Estimates, from a fitted model

# ML-estimated band gap [eV]; ML-estimated Debye temperature [kelvin]; ML-estimated melting point [kelvin]; ML-estimated coefficient of thermal conductivity [W/(m K)]
CsVGe₀.₀₆P₁.₉₄Se₇ (P2₁/c): 1.2 152 930 0.9
Cd₀.₇Ca₀.₃O (Fm3̄m): 3.0 399 1800 4.5
TeS₃: 2.0 175 530 1.6
Si₀.₁₄C₀.₈₆: 4.1 1690 2200 450
Cs₃BiBr₆: 2.9 109 870 0.29
Ba₂YH₇: 3.1 316 1200 3.1
Cd₃AsSe₄Br: 2.2 171 970 0.62
La₀.₄₂Bi₁.₅₈S₃: 0.9 217 1200 0.65
In₂H₆S₃O₁₂ (R3c): 5.1 285 650 1.7
La0.5Y1.5NbVO8 (I41/a): 3.7 447 1900 3.3
CuGe0.75Al0.25Se2: 1.3 251 1000 1.8
Ba2MgMoS10W2: 1.2 230 1400 1.2
CsPbBr₀.₁₅Cl₂.₈₅: 2.9 146 810 0.38
Cd0.96Zn0.04S: 2.5 219 1600 8
Rb₀.₈₅Cs₀.₁₅LaS₂: 3.8 238 1700 1.8
Ag₂SiZnTe₄: 1.6 179 1000 0.69